These calculated values have been blurred a little, so none is exact

gallium nitride (GaN), complex of the F interstitial and Ga-site Sc (F_i–Sc_Ga)
functional: approximate DFT-HSE06
remark: Sc_Ga–F_i(+1) can rearrange into a lower defect; Sc_Ga–F_i can rearrange into a lower defect; the host may rearrange around Sc_Ga–F_i(+1)
transition level ε(+/-) measured down from the CBM: 2.72 eV